Surrogate-model predictions

diamond cubic Si (Fd-3m), Mg on Si's site next to Se on Si's site by ML-HSE06 hybrid DFT -> binding energy (positive if they attract) (Mg_Si(-1) + Se_Si(+1) → Mg_Si–Se_Si(0)) 2.58 eV
alpha-quartz O2Si (P3221), Te_O-As_Si associate by ML-HSE06 hybrid DFT -> binding energy (positive if they attract) (Fermi level at the valence band's top) -0.79 eV
monoclinic Ga2O3, V_Ga-C_O associate by ML-predicted HSE06 hybrid DFT -> binding energy (positive if they attract) (C_O(+2) + v_Ga(-3) → C_O–v_Ga(-1)) 3.88 eV
B4 OZn, K_i-Al_Zn associate by estimated HSE06 hybrid DFT -> binding energy (positive if they attract) (Al_Zn(+1) + K_i(+1) → Al_Zn–K_i(+2)) -0.52 eV
α-Al2O3 (R-3c), Co_i-V_O associate by estimated HSE06 hybrid DFT -> binding energy (positive if they attract) (Fermi level at the conduction band's bottom) 2.35 eV
wurtzite GaN, Li_Ga-Ba_Ga associate by estimated HSE06 hybrid DFT -> binding energy (positive if they attract) (Ba_Ga(-1) + Li_Ga(-1) → Ba_Ga–Li_Ga(-2)) 0.69 eV
rock salt CTa (Fm-3m), V_C-mediated Zr_C diffusion by surrogate r2SCAN meta-GGA -> migration barrier 4.2 eV
monoclinic O2Zr, Ba_Zr-B_Zr associate by surrogate HSE06 hybrid DFT (remark: shallow levels aren't counted) -> transition level above valence band (0/-1) 0.98 eV
cubic InP (F-43m), Y_In-P_In associate by estimated HSE06 hybrid DFT -> binding energy (positive if they attract) (between neutral defects) 0.25 eV
ordered Hf0.5Zr0.5O2 (Pc), H_i-Ga_Hf associate, alloy in an ordered configuration by ML-HSE06 hybrid DFT -> binding energy (positive if they attract) (Ga_Hf(-1) + H_i(+1) → Ga_Hf–H_i(0)) 0.61 eV
quartz-type GeO2, H_i-In_Ge associate by ML-predicted HSE06 hybrid DFT -> binding energy (positive if they attract) (between neutral defects) 5.21 eV
bixbyite In2O3, Se_O-S_O associate by ML-estimated HSE06 hybrid DFT -> binding energy (positive if they attract) (between neutral defects) 0.23 eV
C (Fd-3m), Na_i-Li_i associate by ML-predicted HSE06 hybrid DFT (remark: shallow levels aren't counted) -> transition level above valence band (+2/+1) 2.96 eV
α-tin(II) oxide, Re incorporated on the Sn sublattice next to Re incorporated on the Sn sublattice by estimated HSE06 hybrid DFT -> binding energy (positive if they attract) (Fermi level at mid-gap) 0.19 eV
baddeleyite-type HfO2, Sr_Hf-Cu_Hf associate by ML-HSE06 hybrid DFT -> binding energy (positive if they attract) (Cu_Hf(0) + Sr_Hf(+1) → Cu_Hf–Sr_Hf(+1)) 1.27 eV
MgO (Fm-3m), Ge on Mg's site next to interstitial Li by estimated HSE06 hybrid DFT -> binding energy (positive if they attract) (between neutral defects) 1.22 eV
cubic BN, Mg_B-Ga_B associate by ML-HSE06 hybrid DFT -> binding energy (positive if they attract) (Ga_B(0) + Mg_B(-1) → Ga_B–Mg_B(-1)) -0.28 eV
w-AlN, Ni_i-H_i associate by ML-predicted HSE06 hybrid DFT -> binding energy (positive if they attract) (between neutral defects) 1.52 eV
4H-CSi, Be_i-Ge_Si associate by ML-HSE06 hybrid DFT (remark: shallow levels aren't counted) -> transition level above valence band (+2/0) 2.04 eV
zinc blende AlAs (F-43m), V_As-mediated Si_As diffusion, 1- charge state by ML-predicted HSE06 hybrid DFT -> migration barrier 2.58 eV
rhombohedral FOY (R-3m), V_Y-mediated B_Y diffusion, 3- charge state by ML-estimated HSE06 hybrid DFT -> migration barrier 2.3 eV
zinc blende AsB (F-43m), migration of the Zr interstitial, 1+ charge state by estimated r2SCAN meta-GGA -> migration barrier 2.99 eV
zinc-blende SiGe (F-43m), Bi on Ge's site next to O on Si's site, an ordered alloy by ML-estimated HSE06 hybrid DFT (remark: shallow levels aren't counted) -> transition level below conduction band (+1/-1) 0.4 eV
Si2N2O (Cmc21), O on N's site next to Te on O's site by estimated HSE06 hybrid DFT (remark: shallow levels aren't counted) -> transition level above valence band (+1/-1) 4.24 eV
zinc blende SeZn (F-43m), V_Se-mediated F_Se diffusion, 3+ charge state by estimated r2SCAN meta-GGA -> migration barrier 1.5 eV
cuprite Cu2O, Mn_i-Ti_Cu associate by ML-estimated HSE06 hybrid DFT -> binding energy (positive if they attract) (between neutral defects) 1.01 eV
rutile O2Ti, In_Ti-Ag_Ti associate by ML-HSE06 hybrid DFT -> binding energy (positive if they attract) (Ag_Ti(0) + In_Ti(-1) → Ag_Ti–In_Ti(-1)) 0.17 eV
rutile SnO2 (P42/mnm), Zn on Sn's site next to interstitial Na by surrogate HSE06 hybrid DFT -> binding energy (positive if they attract) (between neutral defects) 2.85 eV
zinc blende AsGa, Y_Ga-Si_As associate by surrogate HSE06 hybrid DFT (remark: shallow levels aren't counted) -> transition level above valence band (0/-1) 0.24 eV
zinc blende CdTe (F-43m), migration of the Ge interstitial, 4+ charge state by ML-predicted HSE06 hybrid DFT -> migration barrier 1.32 eV